Estimated by a model fitted to DFT

compound, method, remark, work of separation [J/m²]
orthorhombic trinickel boride (001)/tetragonal magnesium fluoride (110) interface, surrogate r2SCAN+rVV10, this method failed a lab check: work of separation, 0.77
P4/mbm Hf3Si2(110) on Fm-3m Co2MnGa(110), surrogate r2SCAN+rVV10, -, 4.12
cubic Co2MnSi(111)/cubic Co2FeAl(111) interface, surrogate r2SCAN+rVV10, -, 6.24
cubic silver(100)/cubic Co2MnSi(111) interface, surrogate r2SCAN+rVV10, -, 2.66
tetragonal indium(001)/tetragonal zinc fluoride (100) interface, surrogate r2SCAN+rVV10, this method failed a lab check: work of separation, 0.4
rhenium(0001)/magnesium diboride (10−11) interface, surrogate r2SCAN+rVV10, "this method has passed no lab check, and failed one on pairs that react", 4.13
tetragonal ditantalum silicide (211)/cubic copper(100) interface, surrogate r2SCAN+rVV10, -, 3.87
hexagonal BaAgP(0001)/tetragonal magnesium hydride (100) interface, surrogate r2SCAN+rVV10, -, 0.48
Cmcm Ca3VN3(001) on Cmc21 Bi2GeO5(110), surrogate r2SCAN+rVV10, -, 1.82
cerium(001)/corundum-type indium oxide (11−20) interface, surrogate r2SCAN+rVV10, this method failed a lab check: a work of adhesion's change between two substrates, 3.78
cubic thorium(111)/orthorhombic diniobium carbide (201) interface, surrogate r2SCAN+rVV10, -, 3.51
tetragonal SrZnF4(001)/trigonal MgO2H2(0001) interface, surrogate r2SCAN+rVV10, -, 0.42
Pm-3m HfRu(110) on Imma Zn2SnO4(001) [spinel (100)], surrogate r2SCAN+rVV10, this method failed a lab check: work of separation, 2.69
orthorhombic titanium monosilicide (210)/orthorhombic titanium digermanide (111) interface, surrogate r2SCAN+rVV10, -, 2.45
hexagonal Zr3Al3C5(0001)/tetragonal bismuth oxytelluride (112) interface, surrogate r2SCAN+rVV10, this method failed a lab check: work of separation, 1.75
cubic TmIn3(110)/rhombohedral indium fluoride (01-12) interface, surrogate r2SCAN+rVV10, this method failed a lab check: work of separation, 2.08